Learned estimates of DFT results (not calculations):

| formula | symmetry | method | remark | result |
|---|---|---|---|---|
| In(110) (I4/mmm)/CdO(100) (Fm-3m) | - | ML-r²SCAN+rVV10 with HSE06 band edges | this method failed a lab check | n-SBH -0.99 eV |
| Ta2Be3Zn | R-3m | ML-r²SCAN+rVV10 | - | bulk modulus 175 GPa |
| amorphous SiO2/HfO2 gate stack with 50% Ag–50% Ba oxide dipole layer | - | ML-DFT (r2SCAN) | a learned potential made the glass; this method failed a lab check; the HfO2 is largely crystalline | V_th shift -1.222 V |
| amorphous Al2O3 with a largely disordered Tc3Pb overlayer, interfacial oxygen 7 nm⁻² | - | ML-DFT (r2SCAN) | a learned potential made the glass; this method failed a lab check | metal gate effective work function 5.33 eV |
| amorphous Sb4Se88Ga8 | - | ML-r²SCAN+rVV10 | a learned potential made the glass | formation energy per atom (E_form) -0.04 eV/atom |
| Sc5Ga2Sb2 | Cmce | ML-DFT (r2SCAN) | - | formation energy per atom -0.91 eV/atom |
| Zn2SeS | I-42d | ML-r²SCAN+rVV10 | without LO-TO splitting | maximum zone-center phonon frequency (no LO-TO splitting) 312 1/cm |
| Ti2MoMn | Fm-3m | ML-DFT (r2SCAN) | - | G-modulus 36.4 GPa |